trigonal SrSb₃S₃Br₅ (P3̄m1) | ML-r2SCAN+rVV10 shifted to the HSE06 gap | Δn (long-wavelength limit) 0.24